These calculated values have been blurred a little, so none is exact

* monoclinic HfO2 [P21/c], silicon replacing a hafnium atom next to an extra, interstitial copper atom: approximate HSE06 ε(+2/+1) above the valence band maximum 2.58 eV
* InGaZnO4 [P2/m], Ga_Zn-W_In pair, an ordered alloy: approximate HSE06 (remark: Ga_Zn–W_In(+4) may not be converged) +4/+3 ionization level above the VBM 2.13 eV
* wurtzite GaN, Li on the Ga site next to substitutional Li on the Ga sublattice: approximate HSE06 (remark: the host may rearrange around Li_Ga–Li_Ga(0); the host may rearrange around Li_Ga–Li_Ga(-1)) transition level above valence band (0/-1) 1.13 eV
* quartz (SiO2) [P3221], C_O-Zr_Si complex: approximate HSE06 (remark: the host may rearrange around C_O–Zr_Si(+1)) thermodynamic charge transition level (+1/0) from the valence band 3.33 eV